Estimates, from a fitted model

Columns: ML-estimated band-gap energy [electron volts]; ML-estimated melting point [kelvin]
LaGeSbO6 (P312), 4.8 1849
Ga0.77Sn0.23P, 1.9 1367
Cs2NaLuF6, 9.8 1204
BaMg0.3Zn0.7GeSe4, 2.4 1222
SiIO, 4.2 718
Rb0.96K0.04CuZrS3, 1.4 1334
CsSmCd0.94Zn0.06Se3, 2.5 1399
NaAg5Se3, 0.76 1079
Al2Ag2Bi2O3Cl8, 2.9 650
Gd4C2OF3, 1.2 1920
orthorhombic Br6Co4Se (Imm2, #44), 2.7 741
I0.9Yb0.1, 1.5 522
Sb0.38Bi0.62TeI, 0.55 769
Zn6ScB3S12, 2.9 1302
CuTa2O6 (copper(II) tantalate), 2.6 2016
Tb4Te3Se4, 0.9 1648
K0.95Ag0.05SnF3, 3.9 638
rhombohedral CaZnPd3O8 (R-3m, #166), 1.6 1442
NdYS3, 2.3 1876
monoclinic LiAgSe4 (P2_1/m, #11), 1.4 721
CaCr2Se4, 1.1 1468
Li2HgI4, 2.8 607
MgHg0.9Cd0.1Si2P4, 2.1 1337
Mg0.92Mn0.08TiO3, 3.1 1869